These calculated values have been blurred a little, so none is exact.

What does approximate HSE06 hybrid DFT give for the transition level above valence band (-1/-3) of Sr on Hf's site next to Y on Hf's site in HfZrO4 (Pc, an ordered alloy)? 1.51 eV.
We consider a La-for-Hf substitution adjacent to an O vacancy defect in o-hafnium oxide (No. 29), for which the approximate r2SCAN meta-GGA transition level above valence band (-1/-3) is about 4.3 eV.
If approximate HSE06 hybrid DFT is used for a Ge-for-Zr substitution adjacent to an O vacancy defect in monoclinic zirconia (No. 14), the resulting transition level above valence band (0/-1) is 4.00 eV.
In this work, the transition level above valence band (+4/+2) for a N-for-O substitution adjacent to a La vacancy defect in hexagonal lanthanum oxide (remark: N_O–v_La(+4) may not be converged) at the approximate r2SCAN meta-GGA level is about 0.55 eV.
Here the transition level above valence band (+1/0) for a Ge-for-Si substitution adjacent to interstitial F in quartz (silica) (No. 154) (remark: Ge_Si–F_i(+1) can rearrange into a lower defect; Ge_Si–F_i can rearrange into a lower defect) is given by approximate r2SCAN meta-GGA as 0.01 eV.
The entry for a C-for-S substitution in molybdenite (molybdenum disulfide) (No. 194) records the approximate HSE06 hybrid DFT transition level above valence band (-1/-2) as 1.4 eV.
If you need the transition level above valence band (-1/-3) for Al on Zr's site next to Mg on Hf's site in HfZrO4 (Pc, an ordered alloy) (remark: the host may rearrange around Al_Zr–Mg_Hf(-1); Al_Zr–Mg_Hf can rearrange into a lower defect), approximate HSE06 hybrid DFT gives 1.9 eV.
Note that the approximate r2SCAN meta-GGA transition level above valence band (+2/0) for a C-for-Ga substitution adjacent to a Sn-for-Ga substitution in wurtzite gallium nitride (No. 186) is 1.56 eV.
Estimated transition level above valence band (+1/0) for a Zn-for-In substitution adjacent to interstitial H in bixbyite indium oxide (No. 206) (approximate HSE06 hybrid DFT): about 0.2 eV.
Using approximate PBE0, we find that the transition level above valence band (-1/-2) for an As-for-Si substitution adjacent to an O vacancy defect in low quartz (silica) (remark: at or just beyond a band edge in HSE06) is 8.44 eV.
The approximate HSE06 hybrid DFT number for the transition level above valence band (0/-2) of a N-for-O substitution adjacent to interstitial Li in monoclinic hafnium oxide (No. 14) (remark: some electrons of N_O–Li_i(-2) may be the host's own) is 5.78 eV.
Applied to an As-for-N substitution adjacent to a Cd-for-Ga substitution in wurtzite gallium nitride (remark: As_N–Cd_Ga can rearrange into a lower defect), approximate r2SCAN meta-GGA gives the transition level above valence band (0/-1) as 1.09 eV.
For F on O's site next to F on O's site in wurtzite BeO (P63mc), we find the approximate r2SCAN meta-GGA transition level above valence band (+2/0) to be about 6.23 eV.
For In on Hf's site next to a vacancy of O in monoclinic HfO2 (P21/c), the transition level above valence band (-2/-3) at the approximate r2SCAN meta-GGA level of theory is about 4.88 eV.
Within approximate r2SCAN meta-GGA, the transition level above valence band (0/-1) for a Ga-for-Al substitution adjacent to a Li-for-Al substitution in wurtzite aluminum nitride (No. 186) comes to about 0.60 eV.
In the approximate HSE06 hybrid DFT description of a Zn-for-Ga substitution adjacent to a P vacancy defect in zinc-blende gallium phosphide (No. 216), the transition level above valence band (+2/0) is 0.6 eV.
According to approximate r2SCAN meta-GGA, the transition level above valence band (+1/-3) for a C-for-La substitution in A-lanthanum oxide (remark: C_La(-3) can rearrange into a lower defect; C_La can rearrange into a lower defect; the host may rearrange around C_La(-3)) equals about 3.19 eV.
If you need the transition level above valence band (0/-1) for a N vacancy defect in β-silicon nitride, approximate PBE0 gives about 3.80 eV.
